* a-Si0.52Y0.34Mg0.14O1.69: ML-r²SCAN (remark: a learned potential made the glass) ε_s 9.4